Estimates for ideal, clean interfaces

| Crystal | Functional | Remark | Work of separation [J/m²] |
|---|---|---|---|
| CuPd (110) deposited on MnP-type PdSi (111) | ML-predicted r2SCAN+rVV10 | this method has passed no lab check, and failed one on pairs that react | 3.1 |
| orthorhombic Cu2GeTe3 (010)/cubic HfO2 (110) interface | ML-predicted r2SCAN+rVV10 | this method failed a lab check: work of separation | 0.5 |
| tetragonal CoGa3 (111)/hexagonal PbI2 (0001) [4H polytype] interface | ML-predicted r2SCAN+rVV10 | this method failed a lab check: work of separation | 0.4 |
| rhombohedral KLaO2 (0001)/GaSe (0001) [P-6m2] interface | ML-predicted r2SCAN+rVV10 | - | 0.2 |
| hexagonal TaB2 (0001)/hexagonal GaN (0001)B interface | ML-predicted r2SCAN+rVV10 | this method failed a lab check: work of separation | 4.4 |
| cubic Pt (100)/cubic Ir3Ge7 (100) interface | ML-predicted r2SCAN+rVV10 | - | 3.9 |
| tetragonal YSi2 (001)/orthorhombic RuB2 (110) interface | ML-predicted r2SCAN+rVV10 | - | 2.6 |
| orthorhombic CaTiO3 (010)/tetragonal CaWO4 (001) interface | ML-predicted r2SCAN+rVV10 | - | 1.5 |
| orthorhombic Ni3B (001)/orthorhombic W2C (010) interface | ML-predicted r2SCAN+rVV10 | - | 5.1 |
| cubic LuIr2 (100)/triclinic HfZrO4 (001) [baddeleyite (001)] interface | ML-predicted r2SCAN+rVV10 | this method failed a lab check: work of separation | 2.5 |
| R-3m CdCN2(01-12) on P41212 SiO2(001) | ML-predicted r2SCAN+rVV10 | - | 1.5 |
| cubic LaPd3 (111)/cubic PtAl (111) interface | ML-predicted r2SCAN+rVV10 | - | 3.1 |
| cubic Al (111)/orthorhombic Zr2Se (010) interface | ML-predicted r2SCAN+rVV10 | - | 2.3 |
| cubic FeRh (100)/hexagonal Ti2InN (0001) interface | ML-predicted r2SCAN+rVV10 | - | 4.3 |
| cubic InTe (110)/tetragonal La2O2Te (103) interface | ML-predicted r2SCAN+rVV10 | this method failed a lab check: work of separation | 0.6 |
| cubic TiRu (110)/rhombohedral CaPdF6 (01-12) interface | ML-predicted r2SCAN+rVV10 | this method failed a lab check: work of separation | 4.4 |
| orthorhombic Ru2Si (001)/cubic YH2 (111) interface | ML-predicted r2SCAN+rVV10 | - | 2.5 |
| cubic RuSi (110)/monoclinic ZnV2O6 (001) interface | ML-predicted r2SCAN+rVV10 | - | 1.4 |
| Pnna BiTaO4(110) on C2/m ZnV2O6(001) | ML-predicted r2SCAN+rVV10 | - | 1.3 |
| I4/mmm Gd2BiO2(101) on Cmcm TaB(001) | ML-predicted r2SCAN+rVV10 | - | 2.2 |
| hexagonal Ti3SiC2 (0001)/rhombohedral Ba2NF (01-12) interface | ML-predicted r2SCAN+rVV10 | this method failed a lab check: work of separation | 0.9 |
| Al (001) deposited on Nb-terminated 211 MAX-type Nb2AlC (0001) | ML-predicted r2SCAN+rVV10 | this method has passed no lab check, and failed one on pairs that react | 4.3 |
| cubic SrMg (100)/cubic ZrN (100) interface | ML-predicted r2SCAN+rVV10 | - | 1.5 |
| cubic LiBr (100)/tetragonal BaTiO3 (110) interface | ML-predicted r2SCAN+rVV10 | - | 0.7 |
| cubic Xe (110)/orthorhombic NaMgF3 (001) interface | ML-predicted r2SCAN+rVV10 | - | 0.2 |
| trigonal Ag2F (10-10)/tetragonal Ba2ZnN2 (001) interface | ML-predicted r2SCAN+rVV10 | this method failed a lab check: work of separation | 1.6 |
| cubic Be2C (111)/cubic Mg2Ge (110) interface | ML-predicted r2SCAN+rVV10 | - | 0.5 |
| CuZn (110) deposited on orthorhombic perovskite-type LaScO3 (100) | ML-predicted r2SCAN+rVV10 | this method failed a lab check: a work of adhesion's change between two substrates | 1.1 |
| cubic MgPd (111)/cubic V (110) interface | ML-predicted r2SCAN+rVV10 | - | 3.5 |
| cubic ScAuSn (100)/orthorhombic KAs (001) interface | ML-predicted r2SCAN+rVV10 | - | 0.8 |
| Im-3m W(110) on Pm-3m Ti3InN(111) | ML-predicted r2SCAN+rVV10 | - | 5.2 |
| Ba(110) on TiO2-ended SrTiO3(001) (cubic perovskite structure) | ML-predicted r2SCAN+rVV10 | this method failed a lab check: a work of adhesion's change between two substrates | 2 |